# Values estimated by a neural network (not simulated directly)

Formula & Space group & System & Functional & Remark & Result \\
\hline
BaZn(CO$_3$)F$_2$ & P6$_3$/m & Sr$_{Ba}$ & ML-DD-RSH-CAM & further charges may be stable & acceptor ionization energy (0/-1) 8.1 eV \\
interface of GaAs with ZnMgSe (Zn fraction 0.125) (substrate: Zn$_{0.875}$Cd$_{0.125}$Se(001)) & - & - & ML-HSE06 + SOC & this method failed a lab check & VBM of GaAs relative to Zn$_{0.125}$Mg$_{0.875}$Se 1.7 eV \\
FeAl$_2$VO$_6$ & R3 & - & ML-r²SCAN+U & - & shear modulus of elasticity 109 GPa \\
CdTe(110) (F$\bar{4}$3m)/Sb$_2$Se$_3$(100) (Pnma) heterostructure & - & - & ML-r²SCAN+rVV10 with HSE06 band edges & - & VBM of CdTe relative to Sb$_2$Se$_3$ 0.3 eV \\
Mg$_2$Pd$_9$Zn & P4/mmm & - & ML-r²SCAN+rVV10 & - & bulk elastic modulus 163 GPa \\
interface of Ba$_{0.5}$Sr$_{0.5}$Zr$_{0.5}$Hf$_{0.5}$O$_3$ with Ba$_{0.5}$Pb$_{0.5}$SnO$_3$ (substrate: KTaO$_3$(001)) & - & - & an ML model of a dielectric-dependent hybrid + SOC & this method failed a lab check & CBM of Ba$_{0.5}$Pb$_{0.5}$SnO$_3$ relative to Ba$_{0.5}$Sr$_{0.5}$Zr$_{0.5}$Hf$_{0.5}$O$_3$ -2.1 eV \\
Mn$_2$WGe & Fm$\bar{3}$m & - & ML-DFT (PBEsol) & - & resistivity ρ at 300 K 36 μΩ cm \\
K2SnBr6 & Fm-3m & - & ML-r²SCAN and r²SCAN+rVV10 & - & ε$_s$ 7 \\
Ba2YCu3O7 & Pmmm & - & ML-r²SCAN, quasi-harmonic to first order & - & average linear CTE at 300 K (r2SCAN) 14 10⁻⁶/K \\
Na$_5$SbO$_5$ & C2/m & V$_{Sb}$ & ML-r²SCAN with HSE06 band edges & further charges may be stable & acceptor ionization energy (0/-1) 1.8 eV \\
Mg6PdIn3 & P4/mmm & (001) surface & ML-DFT (PBEsol) & - & work function φ 3.9 eV \\
Fm-3m LiBr(110) on I4/m CsAgO(110) & - & - & ML-r²SCAN+rVV10 & this method failed a lab check & work of separation 0.4 J/m² \\